Machine-learning estimates, not calculations

According to ML-estimated HSE06, a Zr_Al substitution beside Lu at an Al site in θ-Al2O3 has a complex binding energy with E_F at mid-gap of 0.09 eV.
At the ML-HSE06 level, a nearest-neighbor pair of a lithium atom at an interstitial site and sodium on the hafnium site in monoclinic HfO2 [P21/c] shows a reaction energy gain for Na_Hf(-1) + Li_i(+1) → Na_Hf–Li_i(0) of 0.84 eV.